Estimated by a model fitted to DFT

Zr(0001) on Pd2Si(10−11) (Fe2P structure) was studied in ML-estimated r2SCAN+rVV10 (remark: this method has passed no lab check, and failed one on pairs that react), where its work of separation equals 3.79 J m⁻².